Output of a DFT surrogate for materials that may not exist (not calculations).

Formula; Space group; Case; Method; Remark; Result
NiPd₄SnSi; #71; -; ML-r2SCAN meta-GGA; -; max. phonon frequency 384 1/cm
Cs4ZrO4; P21/c; -; ML-r2SCAN+rVV10 and r2SCAN; -; hole Fröhlich coupling constant 10.7
amorphous B39Nb35Hf13Si13 oxide; -; -; ML-r2SCAN+rVV10; a learned potential made the glass; mean bond length 1.781 angstrom
NiPd₄AlAs; #123; -; ML-r2SCAN meta-GGA; -; rms Fermi velocity ⟨v_F²⟩^(1/2) 5.95 ×10⁵ m/s
Ag2HgSnS4; I-42m; -; ML-r2SCAN meta-GGA; -; longitudinal elastic wave velocity (vl) 3.62 km s⁻¹
PtSn₂O₆; #60; -; ML-r2SCAN meta-GGA; -; cell volume per atom 11.5 A^3/atom
CdCuO₂; #33; at 300 K; ML-r2SCAN meta-GGA; -; median mean free path of heat-carrying phonons 35.1 nm
Cmcm Ta3N5(001) on P63mc GaN(10-10), fit 2; -; -; ML-r2SCAN+rVV10; -; minimum atom–atom distance between film and substrate 1.95 angstrom
V₃ScO₉; #9; -; ML-r2SCAN shifted to the HSE06 gap; -; direct absorption onset at α = 10 μm⁻¹ 4.42 eV
Cs2Cr2SnSe6; C2/m; -; ML-r2SCAN meta-GGA; -; predicted Eg^dir 1.45 eV
magnesium stannide; #166; -; ML-r2SCAN meta-GGA; -; vibrational free energy at 100 K 25.4 meV per atom
K6CaBr8; Fm-3m; -; ML-HSE06 hybrid DFT; -; predicted Eg^dir 5.74 eV
FePt on ZnS(001); -; -; ML-r2SCAN with HSE06 band edges; this method failed a lab check; hole injection barrier 1.90 eV
Fe₂SnS₄; #227; -; ML-r2SCAN meta-GGA; -; gravimetric heat capacity at constant volume (298 K) 0.446 J/(g K)
Dy2NiCuO; P4/mmm; -; ML-r2SCAN meta-GGA; -; lowest plasmon energy ħω_pl 11.7 eV
Y2RhNb; Amm2; -; ML-r2SCAN meta-GGA; -; interband ε2 at 2 eV 21.7
KBa₂Si₄O₁₀F; #14; -; ML-r2SCAN meta-GGA; -; cell volume per atom 15.5 A^3/atom
P63/m Nb3S4(10-10) on Ia-3 Lu2O3(110); -; -; ML-r2SCAN+rVV10; -; minimum atom–atom distance between film and substrate 2.03 angstrom
BiBeP; #129; -; ML-r2SCAN meta-GGA; -; polaron effective mass mp* (holes) 0.313 m_e
MgZn₂Sn₆O₁₅; #69; at 300 K; ML-r2SCAN meta-GGA; -; isochoric volumetric heat capacity 2.64 MJ/(m³ K)
Ba2VO4F; I41/amd; -; ML-r2SCAN meta-GGA; -; predicted Eg^dir 4.13 eV
PdLuF₆; #2; (010) face; ML-r2SCAN meta-GGA; -; predicted Eg,surf 0.61 eV
LaCo₆Si₆; #191; -; ML-r2SCAN meta-GGA; -; highest plasma frequency ωp in any direction 5.06 eV
In₂SnBi₃; #44; -; ML-r2SCAN+rVV10; -; volume-normalised absorption cross-section of a small spherical particle in water over 700–1350 nm 3.65 μm²/μm³
Fe₂Ru₂Au₂O₁₁; #191; -; ML-r2SCAN meta-GGA; -; vibrational free energy at 298 K 38 meV per atom
C₃RbAg₂N₃O₃; #15; -; ML-r2SCAN+rVV10; -; C66 11.0 GPa
BaAg6Sn2; P4/mmm; -; ML-r2SCAN meta-GGA; -; resistivity × MFP, worst axis 20.7 ×10⁻¹⁶ Ω m²
Y₂Ta₃SbTe₇; #38; -; ML-r2SCAN+rVV10; -; cohesive energy 5.00 eV/atom
La₂Rh₉B₆; #191; -; ML-r2SCAN meta-GGA; -; interband ε2 at 1.25 eV 24.0
Ga₂RuMgC; #123; -; ML-r2SCAN meta-GGA; -; C44 49.6 GPa
La₂Rh₃AgBi₄; #115; -; ML-r2SCAN+rVV10; -; spectral reflectance R(λ) at 633 nm 46.4 %
YLa₂Ga₃; #123; -; ML-r2SCAN meta-GGA; -; universal elastic anisotropy index 1.36